Machine-learning estimates, not calculations

ML-estimated r2SCAN+rVV10 run on P63/mmc Ti2AlC(0001) on Fm-3m Cu(100) finished: ideal work of separation (W_sep) = 4.38 J m⁻²
ML-estimated r2SCAN+rVV10 run on Fd-3m LaPt2(100) on Pm-3m YZn(100) finished: ideal work of separation (W_sep) = 2.93 J m⁻²
ML-estimated r2SCAN+rVV10 run on 1T-PtTe2(0001) on tetragonal SrWO4(101) (remark: this method failed a lab check: work of separation) finished: ideal work of separation (W_sep) = 0.33 J m⁻²
ML-estimated r2SCAN+rVV10 run on hexagonal Ru(0001) on cubic SrPd2(111) finished: ideal work of separation (W_sep) = 2.74 J m⁻²
ML-estimated r2SCAN+rVV10 run on P21/c Co2Al9(101) on Fm-3m Cs2GeF6(111) (remark: this method failed a lab check: work of separation) finished: ideal work of separation (W_sep) = 0.48 J m⁻²
ML-estimated r2SCAN+rVV10 run on body-centered cubic W(111) on tetragonal Ag4SiO4(101) (remark: this method failed a lab check: work of separation) finished: ideal work of separation (W_sep) = 3.58 J m⁻²
ML-estimated r2SCAN+rVV10 run on Al2SiO5(001) covered by CoAl(110) (remark: this method failed a lab check: a work of adhesion's change between two substrates) finished: separation work = 1.1 J m⁻²
ML-estimated r2SCAN+rVV10 run on PbO(001) covered by Rh(111) (remark: this method failed a lab check: a work of adhesion's change between two substrates) finished: separation work = 1.26 J m⁻²
ML-estimated r2SCAN+rVV10 run on monoclinic Li3TaO4(001) on cubic BaSnO3(110) finished: ideal work of separation (W_sep) = 1.3 J m⁻²
ML-estimated r2SCAN+rVV10 run on TaN(10-11) (P-6m2) on tetragonal NbPd3(101) finished: ideal work of separation (W_sep) = 4.43 J m⁻²
ML-estimated r2SCAN+rVV10 run on I41/amd BaCu2O2(001) on F-43m InP(110) finished: ideal work of separation (W_sep) = 1.12 J m⁻²
ML-estimated r2SCAN+rVV10 run on orthorhombic ZnSiN2(100) on cubic Si(111) finished: ideal work of separation (W_sep) = 2.22 J m⁻²
ML-estimated r2SCAN+rVV10 run on ε-ZnO2H2(001) on monoclinic ZnSiO3(110) finished: ideal work of separation (W_sep) = 1.24 J m⁻²
ML-estimated r2SCAN+rVV10 run on Fm-3m Pb(100) on Cmcm TiSi2(010) finished: ideal work of separation (W_sep) = 1.7 J m⁻²
ML-estimated r2SCAN+rVV10 run on Al(111) on PbF2(111) (fluorite structure) (remark: this method failed a lab check: a work of adhesion's change between two substrates) finished: separation work = 0.92 J m⁻²
ML-estimated r2SCAN+rVV10 run on cubic TaC(100) on monoclinic Ga2S3(010) (remark: this method failed a lab check: work of separation) finished: ideal work of separation (W_sep) = 0.79 J m⁻²
ML-estimated r2SCAN+rVV10 run on monoclinic ScNbO4(110) on polar orthorhombic ZrO2(100) finished: ideal work of separation (W_sep) = 1.88 J m⁻²
ML-estimated r2SCAN+rVV10 run on P6/mmm YSi2(11-20) on P63/mmc Ta2GaC(0001) finished: ideal work of separation (W_sep) = 3.4 J m⁻²
ML-estimated r2SCAN+rVV10 run on hexagonal Ti(0001) on hexagonal Nb4AlC3(0001) finished: ideal work of separation (W_sep) = 4.57 J m⁻²
ML-estimated r2SCAN+rVV10 run on anti-ThCr2Si2-type La2BiO2(103) on tetragonal Pt3Ge(211) finished: ideal work of separation (W_sep) = 1.8 J m⁻²
ML-estimated r2SCAN+rVV10 run on pyrochlore-type La2Zr2O7(110) on tetragonal CdZnTe2(100) [zincblende (110)] finished: ideal work of separation (W_sep) = 0.48 J m⁻²
ML-estimated r2SCAN+rVV10 run on hexagonal MoP(10-11) on orthorhombic Bi2TeO6(110) (remark: this method failed a lab check: work of separation) finished: ideal work of separation (W_sep) = 2.49 J m⁻²
ML-estimated r2SCAN+rVV10 run on I4/mmm NbGa3(101) on Pm-3m Ni3Ge(100) finished: ideal work of separation (W_sep) = 4.21 J m⁻²
ML-estimated r2SCAN+rVV10 run on cubic ZrRu(100) on tetragonal Zr2Si(101) finished: ideal work of separation (W_sep) = 4.72 J m⁻²